README: all listed values are machine-learned estimates of what the stated method would give and should not be cited as calculations or measurements. Some random noise has been added.

For a system consisting of SiGe containing substitutional Zr on the Ge site and a single B atom replacing Ge as nearest neighbours, the ML-predicted HSE06 defect-pair binding energy (all species neutral, positive for attraction) is 0.25 eV.
The short answer is that the ML-predicted HSE06 association energy (energy released on pairing, with all species neutral) for Pt on the Si sublattice with substitutional Y on the Si site as its nearest neighbour in Si is 1.7 eV.
Note that the ML-predicted HSE06 pair binding energy (energy of the isolated neutral defects minus that of the neutral pair) for the first-neighbour pair formed by an extra S atom between lattice sites and substitutional Mn on the Ge site in Ge is about 1.01 eV.
For a system consisting of the N interstitial at the junction of amorphous TiO2 and Ge(001) (remark: an idealized interface; a learned potential made the glass), the ML-predicted r2SCAN interface segregation energy is -1.11 eV.
For Au (fcc) on Ge(001) with the C-on-Ge substitution at the interface (remark: an idealized interface), ML-predicted r2SCAN gives the segregation energy per dopant atom as about -0.1 eV.
Estimated capture energy (drop in energy on adding one neutral interstitial to the neutral cluster) for one W atom in an interstitial position trapped by the dopant-decorated vacancy Be3V in Ge (ML-predicted HSE06): 2.8 eV.
The ML-predicted r2SCAN functional places the interface segregation energy (referenced to the dopant inside the semiconductor, negative if the best interface site attracts it) for Sn substituting for Si at the boundary between Si(110) and a film of Pt2Sn3 (remark: an idealized interface) at about -0.1 eV.
[ML-predicted r2SCAN] The dopant segregation energy (positive if the dopant prefers the semiconductor interior to every interface site) for a single C interstitial at the interface between Mg and SiGe(001) (remark: an idealized interface) is -2.00 eV.
For the Au(111)/rhombohedral trifluoride-type AlF3(01-12) junction incorporating 1/3 ML of N (remark: not checked against measurements), we find the ML-predicted r2SCAN relaxed work of separation (impurity left on the energetically preferred surface) to be 0.28 J/m².
In the case of an interstitial Ag atom at the SiGe(001) face beneath a layer of Yb3Ge5 (AlB2 type with ordered vacancies) (remark: an idealized interface), the segregation energy (minimum dopant energy over interface sites minus its energy within the semiconductor) from ML-predicted r2SCAN is -2.44 eV.
